Surrogate-model predictions

When titanium replacing a hafnium atom paired with a hydrogen atom at an interstitial site in monoclinic HfO2 (space group P21/c) is calculated with ML-HSE06, the fixed-charge binding energy (q = -2) is -0.1 eV.
When an O dopant on a N site paired with vanadium at an interstitial site in wurtzite aluminium nitride is calculated with ML-HSE06, the pair binding energy ((O_N–vanadiumᵢ)³⁺ formed from O_N⁺ + vanadiumᵢ²⁺, positive = bound) is -1.27 eV.
When the S_Si-Li_i complex in silicon is calculated with surrogate HSE06, the pair binding energy at total charge +2 is -0.16 eV.
We ran ML-HSE06 on Mg on the C sublattice directly beside O occupying one C site in zinc-blende SiC and found that its binding energy evaluated at mid-gap is 1.96 eV.
We ran ML-predicted HSE06 on a N atom occupying an O site next to Sn substituting for Al in α-Al2O3 and found that its binding energy, neutral complex from neutral partners is 4.26 eV.